Compound; Functional; Remark; Metal gate effective work function [eV]
Ni3Mo electrode on Al2O3; ML-r²SCAN; "a learned potential made the glass; this method failed a lab check"; 4.40
crystalline Sc3Zr electrode on HfO2, with 2 interfacial O atoms per nm²; ML-r²SCAN; "a learned potential made the glass; this method failed a lab check"; 3.42
crystalline TiYC2 electrode on HfO2; ML-r²SCAN; "a learned potential made the glass; this method failed a lab check"; 3.46
crystalline RuPt on amorphous HfO2; ML-r²SCAN; "a learned potential made the glass; this method failed a lab check"; 5.00
Al3Be electrode on HfO2; ML-r²SCAN; "a learned potential made the glass; this method failed a lab check"; 3.48
NiW electrode on ZrO2; ML-r²SCAN; "a learned potential made the glass; this method failed a lab check"; 4.20
Ag3Hf electrode on HfO2; ML-r²SCAN; "a learned potential made the glass; this method failed a lab check"; 3.71
crystalline NiRh electrode on HfO2, with 7 interfacial O atoms per nm²; ML-r²SCAN; "a learned potential made the glass; this method failed a lab check"; 5.84